Please note that all values here are machine-learned estimates of the indicated method's results, not actual calculations or measurements. Some random noise has been added.

Estimated work of separation after relaxation for AlF₃ (011̄2) coated with TiAl (101), with C at 9.7 atoms per nm² at the boundary (remark: this method failed a lab check: a work of adhesion's change between two substrates) (ML-estimated r²SCAN+rVV10): 0.8 J m-2.
Turning to the Sn–Co complex (Sn(Si)–Co(Ge)) in zinc-blende SiGe (F-43m, ordered alloy phase), the ML-estimated HSE binding energy (neutral defects, energy cost of separating the pair) amounts to 0.3 eV.
Within the ML-estimated r²SCAN+rVV10 approximation, the interfacial work of separation (both surfaces relaxed, impurity retained by the one that binds it more strongly) for the interface between Fe (110) and Co-terminated CoSi (111) containing O at a dose of 1.4e15 cm^-2 (remark: this method has passed no lab check, and failed one on pairs that react) takes the value about 1.62 J m-2.
Question: For LaSi₂ (ThSi2 type) on SiGe (110) with the Mo interstitial at the interface (remark: an idealized interface), what is the bulk-to-interface segregation energy in ML-estimated r²SCAN? Answer: -1.6 eV.
Entry for an interface between Ni₂Ge and Si (110) containing an extra Fe atom between lattice sites (remark: an idealized interface): ML-estimated r²SCAN segregation energy (negative when the best interface site is more stable than a site inside the semiconductor) = -2.28 eV.
As for the complex formed by Co at the Ge position and Mg at the Si position in zinc-blende Si0.5Ge0.5 (an ordered alloy), the pairing energy (neutral defects, energy released on pairing) with ML-estimated HSE comes out at 1.1 eV.
We report the ML-estimated r²SCAN segregation energy (dopant energy at the best interface site minus that inside the semiconductor) for a single N atom replacing Si at the interface of SiGe (001) with an overlayer of ZrGe (FeB type) (remark: an idealized interface) as about -2.9 eV.
Entry for the interface between Cu (111) and NaTaO₃ (010) containing an amount of F equivalent to 3/4 ML (remark: not checked against measurements): ML-estimated r²SCAN relaxed separation work = 0.8 J m-2.
Applied to a single F interstitial bound to a vacancy with three Mg on neighbouring lattice sites in Si (silicon) (remark: all defects neutral), ML-estimated HSE gives the binding energy of the added interstitial as about 3.47 eV.
The ML-estimated r²SCAN+rVV10 prediction for the relaxed film-substrate work of separation of the interface between NiAl (110) and WSi₂ (001) containing 0.14 ML of N (remark: this method has passed no lab check, and failed one on pairs that react) is 2.6 J m-2.
With ML-estimated r²SCAN, the relaxed film-substrate work of separation for Rh (001) in contact with ZnGa₂O₄ (001) across an interface containing 11.6 atoms/nm² of Cl (remark: not checked against measurements) is 0.2 J m-2.
Evaluating the relaxed work of adhesion for Pt (111) bonded to MgO (110) with 4.6e14 N atoms per square centimetre in between (remark: this method failed a lab check: a work of adhesion's change between two substrates) with ML-estimated r²SCAN+rVV10 gives about 1.6 J m-2.
When the Pt_Hf–Pt_Zr center in hafnium zirconium oxide (HfZrO4) (#7, ordered alloy structure) is treated with ML-estimated HSE, the pairing energy for neutral pair from neutral constituents (isolated defects minus complex) is 0.7 eV.
With the ML-estimated r²SCAN+rVV10 functional, the relaxed work of adhesion for TiSi-terminated Ti₅Si₃ (0001) covered first with 6.3 Mn atoms per square nanometre and then with Cu (001) (remark: this method has passed no lab check, and failed one on pairs that react) works out to 3.53 J m-2.
Note that the ML-estimated HSE binding energy Eb (energy cost of separating the pair) for neutral defects for a sulfur–oxygen defect pair (S_i–O_Ge) in zinc-blende SiGe (long-range-ordered alloy) is 3.1 eV.
Note that the ML-estimated r²SCAN+rVV10 relaxed separation energy per unit area for In (101)/Sr-terminated SrVO₃ (001) with 2.7 atoms of Si per square nanometre between film and substrate (remark: this method has passed no lab check, and failed one on pairs that react) is about 0.9 J m-2.
This section concerns Co on Cu's site next to interstitial S in Cu2O (Pn-3m), whose binding energy (positive if they attract) (between neutral defects) in ML-estimated HSE is 2.17 eV.
Checked the ML-estimated HSE binding energy (positive if they attract) (between neutral defects) for a Sc vacancy neighboring substitutional Ru on the Sc site in cubic Sc2O3 (Ia-3) and got about 1.8 eV.
